GeAsSe(001) contacted by tetragonal YSi2(001) by ML-r2SCAN+rVV10 with HSE06 band edges (remark: this method failed a lab check) → barrier height ΦBn 0.75 eV
InTaO4(110) contacted by Ti(10-11) by ML-r2SCAN+rVV10 with HSE06 band edges (remark: this method failed a lab check) → barrier height ΦBn 0.87 eV